Machine-learning estimates, not calculations

Calculations on interstitial K next to interstitial vanadium (V, which isn't a vacancy) in monoclinic ZrO2 (P21/c) with ML-HSE06 yield a complex binding energy (energy cost of separating the pair) for Fermi level at the host's own trapped hole's level of -0.27 eV.
Calculations on C on O's site next to interstitial Ni in beta-Ga2O3 (C2/m) with surrogate HSE06 yield a complex binding energy (energy cost of separating the pair) for Fermi level in the middle of the gap of 0.01 eV.
Calculations on Nb on B's site next to interstitial O in BN (F-43m) with estimated HSE06 yield a complex binding energy (energy cost of separating the pair) for Nb<sub>B</sub> (q = 0) + O<sub>i</sub> (q = -1) ⇌ (Nb<sub>B</sub>-O<sub>i</sub>) (q = -1) of 3.31 eV.
With ML-predicted HSE06, we obtain for the Na<sub>Si</sub>–K<sub>i</sub> complex in α-quartz silica (remark: shallow levels aren't counted) a (0/+) level relative to the valence band maximum of 1.05 eV.
With estimated HSE06, we obtain for C on In's site next to C on O's site in bixbyite In2O3 (Ia-3) a complex binding energy (energy cost of separating the pair) for C<sub>In</sub> (q = +1) + C<sub>O</sub> (q = +4) ⇌ (C<sub>In</sub>-C<sub>O</sub>) (q = +5) of 1.97 eV.
With estimated HSE06, we obtain for C on Si's site next to interstitial vanadium (V, which isn't a vacancy) in diamond cubic Si (Fd-3m) a complex binding energy (energy cost of separating the pair) for C<sub>Si</sub> (q = 0) + vanadium<sub>i</sub> (q = 0) ⇌ (C<sub>Si</sub>-vanadium<sub>i</sub>) (q = 0) of 0.26 eV.
With ML-predicted r2SCAN, we obtain for diffusion of the Y<sub>Mg</sub>-Vac<sub>Mg</sub> complex in magnesium oxide (MgO) (charge state -1) a migration barrier of 2.93 eV.
Calculations on the K<sub>i</sub>–Na<sub>i</sub> complex in 4H-silicon carbide with estimated HSE06 yield a complex binding energy (energy cost of separating the pair) for K<sub>i</sub> (q = +1) + Na<sub>i</sub> (q = +1) + 2 e⁻ ⇌ (K<sub>i</sub>-Na<sub>i</sub>) (q = 0) of 0.01 eV.
With ML-r2SCAN, we obtain for Nb migration by the vacancy mechanism in CoSi2 (Fm-3m) (fluorite-type, on Si's site, paired with a vacancy of Si) a migration barrier of 2.05 eV.
Calculations on interstitial H (H<sub>i</sub>) diffusion in boron arsenide (BAs) (F-43m) (zinc-blende, charge state +1) with ML-predicted HSE06 yield a migration barrier of 0.77 eV.
With ML-HSE06, we obtain for the Nb<sub>Ti</sub>–Ni<sub>i</sub> complex in anatase titanium dioxide (I4<sub>1</sub>/amd) a complex binding energy (energy cost of separating the pair) for neutral pair from neutral constituents of 0.03 eV.
Calculations on the Be<sub>Ga</sub>–W<sub>Zn</sub> complex in IGZO (InGaZnO<sub>4</sub>) (P2/m) (modeled as an ordered alloy) with ML-HSE06 (remark: shallow levels aren't counted) yield a (+/2+) level relative to the valence band maximum of 2.46 eV.
Calculations on C on Sb's site next to interstitial H in zinc-blende GaSb (F-43m) with ML-estimated HSE06 yield a complex binding energy (energy cost of separating the pair) for neutral pair from neutral constituents of 2.09 eV.
Calculations on the Ga<sub>Sn</sub>–Cu<sub>i</sub> complex in rutile tin dioxide with estimated HSE06 yield a complex binding energy (energy cost of separating the pair) for Fermi level at the conduction band minimum of 0.9 eV.
With surrogate HSE06, we obtain for the Be<sub>Hf</sub>–Vac<sub>O</sub> complex in hafnium oxide (HfO<sub>2</sub>) (Pca2<sub>1</sub>) a complex binding energy (energy cost of separating the pair) for neutral pair from neutral constituents of 7.03 eV.
With estimated r2SCAN, we obtain for interstitial P (P<sub>i</sub>) diffusion in zinc selenide (ZnSe) (charge state -1) a migration barrier of 0.86 eV.